Estimates, from a fitted model

Columns: ML-estimated atomic volume [Å³]; ML-estimated rigidity modulus [GPa]; ML-estimated enthalpy of formation ΔH_f [eV per atom]
CeB5H7CO15: 10.15 21.0 -2.1
K2Cr0.05Mg0.95V2O7 (P4_2/mnm): 16.30 19.7 -2.5
NdAsS: 22.2 49.2 -1.7
Sb2TeS2 (R-3m): 26.8 18.9 -0.25
RbScZnF6: 14.89 26.7 -3.5
CuH2Cl2IN: 19.60 6.8 -0.36
Co2Pr2SiO: 17.85 44.0 -1.3
Li2CrCuN3: 10.81 43.3 -0.47
La6Y4Cu2S2O15: 15.42 57 -3.4
IrY2O5: 12.86 64 -2.8
CrPH9As3: 13.20 10.0 -0.04
Sc0.57Yb1.43Si2O7: 12.25 69 -3.5
SrPH3O5 (Pbcn): 10.96 23.6 -2.2
BeCu12S4Sn5Te14: 25.3 21.3 -0.26
Zr2Ba8S13: 28.4 25.4 -2.2
TlPNaSe3: 27.0 9.3 -0.56